# Learned estimates of DFT results for real and hypothetical materials (not first-principles results)

Crystal, Symmetry, Case, Method, Remark, Result
TiHfN2(112) surface, #123, -, an ML model of the study of adsorption in HSE06 (starting from r²SCAN's structures), -, H adsorption energy (HSE06) -0.55 eV
As2Ir6Ru7Rh3, #139, -, ML-r²SCAN+rVV10, -, ΔH_f -0.09 eV per atom
glassy GaSnSe (atomic ratio Ga:Sn:Se = 16:8:76), -, -, ML-r²SCAN+rVV10, a learned potential made the glass, energy of formation from the elements -0.27 eV per atom
LaH2 deposited on Si(001), -, -, ML-DFT (r2SCAN), -, specific interfacial energy 0.03 J m-2
Cu2HfSc, #225, -, "an ML model of the bands' velocities (r²SCAN, with PBEsol's spin-orbit correction)", -, r2SCAN plasma frequency 4.71 eV
cubic InP(110) with a tetragonal NbIr(100) overlayer, -, -, ML-r²SCAN+rVV10, this method failed a lab check, W_sep 3.21 J m-2
NaYb2F7, #35, -, ML-DFT (r2SCAN), -, bulk elastic modulus 89 GPa
Cu2NiAg3(112) surface, #65, -, ML-DFT (r2SCAN), -, surface energy per unit area 1.24 J m-2
MgSbF5(20-1) surface, #15, -, ML-r²SCAN+rVV10, -, surface energy per unit area 0.44 J m-2
BL ZrTiTe4, -, -, ML-r²SCAN+rVV10, this method failed a lab check, work of separation W_sep 0.343 J m-2
KN4, Immm, -, "ML-r²SCAN+rVV10, quasi-harmonic to first order", -, mean linear thermal expansion coefficient at 300 K from r2SCAN 38.2 ppm/°C
Sr4NbMo3O11, #150, -, ML-hybrid DFT (HSE06), -, estimated energy band gap 1.65 eV
Cu3Be, Immm, -, ML-DFT (r2SCAN), -, bulk elastic modulus 161 GPa
YTa3N6, #140, -, ML-DFT (r2SCAN), -, bulk elastic modulus 231 GPa
cubic K3OI(110)/cubic Cu2O(110) interface, -, -, ML-r²SCAN+rVV10 with HSE06 band edges, -, VBO (K3OI relative to Cu2O) -0.13 eV
cubic TaN(100) with a cubic Ba3SnO(100) overlayer, -, -, ML-r²SCAN+rVV10, this method failed a lab check, W_sep 1.26 J m-2
film of cubic PrHg(100) on orthorhombic SrV2O6(001), -, -, ML-r²SCAN+rVV10 with HSE06 band edges, this method failed a lab check; 4f levels left out, φ_Bn 0.47 eV
Ba24GeSi7O40, #119, -, ML-DFT (r2SCAN), without LO-TO splitting, highest Γ-point phonon frequency 926 1/cm
HgBe3S4, P-43m, "Be and Hg on each other's sites, charge: 0", ML-r²SCAN+rVV10, -, formation energy of a close antisite pair -0.09 eV
BaIn4GeSe8, #160, -, ML-r²SCAN+rVV10, -, modulus of elasticity in shear 9.8 GPa
Al3Ga3Fe2P5, #61, -, ML-DFT (r2SCAN), -, estimated energy band gap 0.00 eV
junction between β-Ga1.25Al0.75O3 and β-Al0.5In0.25Ga1.25O3 on a (010) β-Al0.75Ga1.25O3 substrate, -, -, an ML model of a dielectric-dependent hybrid with spin–orbit coupling, this method failed a lab check, VBO (β-Al0.75Ga1.25O3 relative to β-Al0.5In0.25Ga1.25O3) -0.11 eV
KSbCl4, P2/c, -, ML-r²SCAN+rVV10, -, ΔH_f -1.51 eV per atom
Ir(111)/CaF2(110) interface, -, -, ML-r²SCAN+rVV10 with HSE06 band edges, -, φ_Bn 5.15 eV
Ca2Ga3P13Pt15, #123, -, ML-DFT (r2SCAN), -, bare plasma frequency ω_pl 3.25 eV
KBa2Pt(10-10) surface, #164, -, ML-r²SCAN+rVV10, -, surface energy per unit area 0.29 J m-2
Bi3Y/amorphous SiO2 interface, -, -, ML-DFT (r2SCAN), a learned potential made the glass; this method failed a lab check, effective work function 3.93 eV
MgHg4(110) surface, #127, -, ML-DFT (r2SCAN), -, surface energy per unit area 0.34 J m-2
amorphous Ti87Si13 oxide, -, -, ML-r²SCAN with HSE06's shift, a learned potential made the glass; this method failed a lab check, estimated E_Tauc 4.08 eV
Sc2O2ClBr, #12, -, ML-r²SCAN+rVV10, -, m_h 1.84 m_e
ZnMo3O7, R3, "Zn and Mo on each other's sites, charge: 0", ML-DFT (r2SCAN), -, formation energy of a close antisite pair 1.76 eV
Lu2Zr2O7(001) surface, #12, -, ML-DFT (r2SCAN), -, surface energy per unit area 1.22 J m-2